amorphous Si87Sc13 oxynitride with 26% N by ML-r²SCAN (remark: a learned potential made the glass) => formation energy -2.43 eV/atom
non-crystalline Al–Si–B–O–N (35.4 at.% Al, 4.9 at.% Si, 4.5 at.% B, 26.5 at.% O and 28.7 at.% N) by ML-r2SCAN+rVV10 (remark: a learned potential made the glass) => density 3.00 g/cm³
tetragonal SrAl2Cl8 (P42/mmc, no. 131) by ML-r2SCAN+rVV10 => mean electron mass 0.49 m_e
monoclinic Bi14O16(TeO4)5 (C2, no. 5), V_O by ML-r2SCAN with HSE06 band edges (remark: further charges may be stable) => transition level above valence band (+1/0) 2.12 eV